Surrogate-model predictions

ML-HSE06 gives Na at a site normally held by Ga adjacent to As on the N sublattice in wurtzite GaN (remark: shallow levels aren't counted) a +3/+2 charge-state transition energy above the VBM of 0.15 eV. estimated HSE06 predicts that the Cu_i defect paired with P on the Si sublattice at nearest-neighbour distance in alpha-quartz SiO2 (remark: shallow levels aren't counted) has a thermodynamic charge transition level (+2/0) from the valence band of 3.85 eV. ML-predicted HSE06 predicts that magnesium substituting for hafnium next to silicon on the zirconium site in Hf0.5Zr0.5O2 in hafnia's polar orthorhombic form, with Hf and Zr in alternate (001) planes (remark: shallow levels aren't counted) has an energy of the -2/-4 transition above the valence band top of 5.36 eV. ML-estimated HSE06 predicts that interstitial cobalt paired with interstitial fluorine in β-Ga2O3 (remark: shallow levels aren't counted) has a +2/+1 thermodynamic level (from VBM) of 0.61 eV. estimated HSE06 predicts that Al on In's site next to Be on In's site in bixbyite In2O3 (remark: shallow levels aren't counted) has a transition level for +1/0 relative to the VBM of 0.99 eV. surrogate HSE06 predicts that a complex of Be at a Hf site and S replacing an O atom in monoclinic HfO2 (remark: shallow levels aren't counted) has a +4/+2 charge-state transition energy above the VBM of 1.58 eV. ML-predicted HSE06 predicts that a nearest-neighbor pair of a vacant Al site and Y replacing an Al atom in theta-Al2O3 (remark: shallow levels aren't counted) has an energy of the 0/-1 transition above the valence band top of 1.22 eV. surrogate DFT-HSE06 predicts that a zinc monovacancy complexed with interstitial vanadium in zinc-blende ZnTe (remark: shallow levels aren't counted) has a charge-state transition level (-1/0) referenced to the VBM of 1.17 eV. surrogate HSE06 gives one Cl atom in place of a host Si atom in the first coordination shell of S occupying one Si site in silicon (remark: shallow levels aren't counted) a position of the +1/0 level above the VBM of 0.98 eV. estimated HSE06 gives the S_C-Ti_C complex in 4H-SiC (remark: shallow levels aren't counted) a (+1/0) level measured from the valence band maximum of 2.81 eV. ML-estimated HSE06 predicts that one Li atom in place of a host Zn atom as a nearest neighbour of the N_i defect in wurtzite ZnO (remark: shallow levels aren't counted) has a ε(+1/0) above the valence band maximum of 1.11 eV. ML-predicted HSE06 predicts that one Al atom in place of a host Zr atom paired with a vacancy left by a missing Zr atom at nearest-neighbour distance in monoclinic ZrO2 in P21/c (remark: shallow levels aren't counted) has a transition level for -1/-3 relative to the VBM of 2.06 eV. ML-predicted HSE06 predicts that a nearest-neighbor pair of a Ca_B substitution and Ba replacing a B atom in h-BN (remark: shallow levels aren't counted) has a transition level above valence band (+1/0) of 1.59 eV. ML-HSE06 predicts that the O_Ge substitutional defect paired with a single F interstitial at nearest-neighbour distance in diamond-cubic Ge in Fd-3m (remark: shallow levels aren't counted) has a +1/-1 thermodynamic level (from VBM) of 0.63 eV. surrogate HSE06 gives Se at a F site beside an O atom occupying a F site in α-CaF2 (remark: shallow levels aren't counted) a position of the 0/-1 level above the VBM of 4.96 eV. estimated HSE06 gives a nearest-neighbor pair of potassium on the silicon site and substitutional boron on the silicon sublattice in beta-Si3N4 (remark: shallow levels aren't counted) a -3/-4 thermodynamic level (from VBM) of 3.74 eV. ML-predicted HSE06 predicts that interstitial C beside Cu on the Sc site in C-type Sc2O3 (remark: shallow levels aren't counted) has a thermodynamic charge transition level (+2/0) from the valence band of 2.86 eV. ML-predicted HSE06 gives substitutional Sn on the La site adjacent to an interstitial La atom in hexagonal La2O3 in P-3m1 (remark: shallow levels aren't counted) a transition level above valence band (+4/+2) of 3.08 eV. ML-HSE06 gives Be at a site normally held by La next to a vacancy left by a missing La atom in rhombohedral LaAlO3 (remark: shallow levels aren't counted) a ε(0/-1) − E_V of 0.6 eV. ML-predicted HSE06 predicts that Ba on Ga's site next to a vacancy of Ga in zinc-blende GaAs (remark: shallow levels aren't counted) has a thermodynamic 0/-1 level above the valence band of 0.51 eV. ML-HSE06 predicts that Mg on Ga's site next to Nb on Ga's site in zinc-blende GaP in F-43m (remark: shallow levels aren't counted) has a +1/0 charge-state transition energy above the VBM of 0.89 eV. surrogate HSE06 gives the P_O-Zr_Be pair in wurtzite BeO in P63mc (remark: shallow levels aren't counted) a (+3/+2) level measured from the valence band maximum of 1.45 eV. estimated HSE06 predicts that cadmium replacing an yttrium atom beside an Al_Y substitution in bixbyite Y2O3 (remark: shallow levels aren't counted) has a ε(0/-1) referenced to the valence band edge of 1.32 eV. ML-predicted HSE06 gives As on Ti's site next to interstitial Cl in anatase TiO2 (remark: shallow levels aren't counted) a transition level above valence band (0/-1) of 3.29 eV. surrogate HSE06 gives chlorine replacing a nitrogen atom paired with interstitial nitrogen in wurtzite AlN (remark: shallow levels aren't counted) a transition level above valence band (+2/+1) of 0.53 eV. ML-estimated HSE06 predicts that As at a B site paired with Cl at an As site in zinc-blende BAs (remark: shallow levels aren't counted) has a +2/+1 level, VBM-referenced of 0.75 eV. ML-predicted HSE06 predicts that a boron atom occupying a zinc site next to interstitial hydrogen in cubic ZnSe (remark: shallow levels aren't counted) has a +2/0 level relative to the VBM of 1.04 eV. ML-predicted HSE06 gives I at a site normally held by Sb next to a single Si atom replacing Ga in cubic GaSb (remark: shallow levels aren't counted) a transition level above valence band (+1/-1) of 0.67 eV. ML-HSE06 gives an aluminum atom occupying an indium site paired with phosphorus substituting for oxygen in crystalline InGaZnO4, with Ga and Zn ordered in rows (remark: shallow levels aren't counted) a transition level above valence band (+5/+3) of 1.14 eV. surrogate HSE06 gives arsenic substituting for oxygen paired with an extra, interstitial iron atom in hafnon, HfSiO4 (remark: shallow levels aren't counted) a thermodynamic charge transition level (0/-1) from the valence band of 4.82 eV.